Surrogate-model predictions

hexagonal WN(10-10) on rhombohedral Pt<sub>2</sub>Te<sub>3</sub>(0001)
functional: estimated r2SCAN+rVV10
work of separation: 0.51 J/m²

Ca(111) on Al-ended AlB2(0001) (aluminium diboride structure)
functional: estimated r2SCAN+rVV10
remark: this method has passed no lab check, and failed one on pairs that react
work of separation: 1.53 J/m²